Estimates, from a fitted model

# ML-estimated band gap [eV]
Sr2ZnBr2O2 is 3.6
Rb3Ga3Ge7S20 is 3.2
Ca4.8Sr1.2LaN5 is 2.1
CaAlSnH (P3m1, No. 156) is 0.55
MgC0.11Si0.89O3 is 7.9
Na2CdGeS4 is 2.9
Bi1.01Sb0.99YO4Cl is 2.3
In1.6Cu0.4Se2.5 is 1.1
Na2Li3Eu3SnF15 is 3.2
Sr3Bi(VO4)3 is 2.6
Ca2Co0.5Bi0.5O4 is 1.7
SrHg2Cd2Se5 is 1.4
NiMoS3.2Se0.8 (C2/m, No. 12) is 0.63
W0.42Mo0.58S2 is 2.0
Fe3BTeO9 is 2.3
Dy15S22 is 2.9